# Machine-learning estimates for materials that may not exist (not simulated directly)

When Cs2CaThTe4 [P2/m] is calculated with ML-r2SCAN + SOC, the r2SCAN band gap with spin-orbit coupling is 1.36 eV.
When NaSm3SiS7 [P6_3] is calculated with ML-r2SCAN + SOC (remark: 4f levels left out), the r2SCAN band gap with spin-orbit coupling is 2.37 eV.